Wherever a method is named below, the value is a machine-learned estimate of what it would give, not a calculation or measurement. Some random noise has been added.

Going by ML-HSE06, the neutral-interstitial binding energy for a single Na interstitial held at a dopant-vacancy complex of composition GeV in silicon should be 2.15 eV.
In the case of a single Al interstitial immediately neighbouring one Zn atom in place of a host Si atom in Si (Fd-3m) (remark: all defects neutral), the defect-pair binding energy from ML-HSE06 is 2.44 eV.
When an extra Cu atom between lattice sites attached to a dopant-vacancy complex of composition SV in Si (Fd-3m) (remark: all defects neutral) is treated with ML-HSE06, the interstitial-to-cluster binding energy is about 3.7 eV.
Q: What is the ML-HSE06 defect-pair binding energy (all species neutral, positive for attraction) for one Ag atom in an interstitial position and a single Zn interstitial side by side in Si (Fd-3m)? A: 0.75 eV.
For reference, the ML-HSE06 pair binding strength (energy by which the neutral pair lies below its separate neutral constituents) for interstitial C paired with an extra Nb atom between lattice sites at nearest-neighbour distance in Ge (Fd-3m) is 1.8 eV.
The ML-HSE06 prediction for the total binding energy of a complex of one vacancy and one Bi and three Al on adjoining lattice sites in Si (remark: all defects neutral) is about 5.02 eV.
[ML-HSE06] The attachment energy (one extra neutral interstitial joining a neutral cluster, positive if bound) for the complex formed when an interstitial B atom joins the dopant-decorated vacancy SeV in germanium is 4.33 eV.
Within ML-HSE06, the pairing energy (isolated neutral defects minus neutral pair, positive if bound) for Fe at a site normally held by Ge adjacent to the Sr-on-Si substitution in SiGe, ordered as zinc blende (the real alloy is random) comes to 1.78 eV.
In the ML-HSE06 description of the defect in silicon made by adding interstitial Ni to the vacancy-centred Ga4V cluster, the interstitial trapping energy (energy before capture minus energy after, neutral charge states throughout) is 1.45 eV.
Turning to the Hf_i defect immediately neighbouring an extra Zr atom between lattice sites in silicon, the ML-HSE06 binding energy (drop in energy from two distant neutral defects to one neutral pair) amounts to about 1.91 eV.
ML-HSE06 complex binding energy (sum of the two neutral formation energies minus that of the neutral pair) for the Nb interstitial and Nb on the Si sublattice on neighbouring sites in silicon: 1.8 eV.
According to ML-HSE06, the interstitial binding energy (relative to the existing neutral cluster and a distant neutral interstitial, positive if bound) for a vacancy with four Mg on neighbouring lattice sites in germanium with the Au interstitial attached equals 3.64 eV.
